{"formula": "Rb4CdTa5O15Cl", "sg": "P4", "xc": "ML-hybrid DFT (HSE06)", "normal-incidence reflectance below the band gap": 0.105}